CoNiNa2F6 (space group P-1, #2) by ML-r2SCAN+U (remark: without LO-TO splitting) => highest optical phonon frequency at Γ 517 cm^-1
Ba2CaGa2As4 (space group C2/m), Ba on Ca's site, in the growth that favours it most by ML-r2SCAN+rVV10 with HSE06 band edges (remark: further charges may be stable) => defect formation energy at mid-gap 0.7 eV
Ni3Ag on a-Al2O3 by ML-r2SCAN meta-GGA (remark: a learned potential made the glass) => work per unit area to separate the interface without relaxation 0.9 J/m^2
W3Te on a-ZrO2 by ML-r2SCAN meta-GGA (remark: a learned potential made the glass) => work per unit area to separate the interface without relaxation 0.6 J/m^2
interface between K (110) and V-terminated A15-type V3Si (001) by ML-r2SCAN+rVV10 (remark: this method failed a lab check) => interface separation energy 1.1 J/m^2
trigonal HfS2 (0001) with a hexagonal Hf (10-10) overlayer by ML-r2SCAN+rVV10 with HSE06 band edges (remark: this method failed a lab check) => n-SBH 0.2 eV
Sr6ScAl(BO3)6 (space group R-3), Ho on Sr's site, in the growth that favours it most by ML-r2SCAN with HSE06 band edges (remark: further charges may be stable) => defect formation energy at mid-gap -0.3 eV
GeMnF6 (space group Fm-3m, #225) by ML-r2SCAN meta-GGA => E_f -2.8 eV atom⁻¹